Surrogate-model predictions

| compound | case | method | E<sub>bind</sub> (Ag<sub>Ga</sub><sup>1-</sup> + N<sub>O</sub><sup>1+</sup> ⇌ (Ag<sub>Ga</sub>-N<sub>O</sub>)<sup>0</sup>, energy released on pairing) [eV] |
|---|---|---|---|
| monoclinic gallia | N<sub>O</sub>–Ag<sub>Ga</sub> pair | ML-estimated HSE06 hybrid DFT | 1.47 |